Estimates for ideal, clean interfaces

compound	method	remark	work of separation [J/m²]
Mn<sub>2</sub>Au(001) on a magnesium antimonate (001) substrate	ML-r²SCAN+rVV10	this method failed a lab check: work of separation	4.03
tetragonal lead titanate (100) on a zinc chloride (010) substrate	ML-r²SCAN+rVV10	-	0.7
Pnma IrSi(010) on P63/mmc V2AlC(0001)	ML-r²SCAN+rVV10	-	4.96
P63/mmc Be(0001) on P4/nmm Ba2OTe(001)	ML-r²SCAN+rVV10	this method failed a lab check: work of separation	0.59
P4/mmm CoPt(100) on R-3m Sb(01-15)	ML-r²SCAN+rVV10	-	2.55
iron platinum (100) on a nickel ditelluride (0001) substrate	ML-r²SCAN+rVV10	-	1.96
Ce(111) on RhSi(110) (FeSi structure)	ML-r²SCAN+rVV10	this method has passed no lab check, and failed one on pairs that react	3.15
Ta(110) on Na2O(110) (antifluorite structure)	ML-r²SCAN+rVV10	this method failed a lab check: a work of adhesion's change between two substrates	1.91
trinickel phosphide (100) on a tantalum nitride (10-10) [P-6m2] substrate	ML-r²SCAN+rVV10	-	2.06
copper aluminum diselenide (110) on an InGaO<sub>3</sub>(11-20) substrate	ML-r²SCAN+rVV10	-	1.38
zinc telluride (100) on a KGa<sub>3</sub>(112) substrate	ML-r²SCAN+rVV10	-	0.77
Pm-3m KHgF3(100) on Pnma CaTiO3(100)	ML-r²SCAN+rVV10	-	1.59
titanium aluminum carbide 312 (0001) on a LaCuO<sub>3</sub>(11-20) substrate	ML-r²SCAN+rVV10	-	7
tungsten trioxide (001) on a cubic hafnium oxide (110) substrate	ML-r²SCAN+rVV10	-	0.65
ruthenium(0001) on a molybdenum disilicide (110) substrate	ML-r²SCAN+rVV10	-	5.1
nickel germanide (011) on a KInTe<sub>2</sub>(110) substrate	ML-r²SCAN+rVV10	this method failed a lab check: work of separation	0.81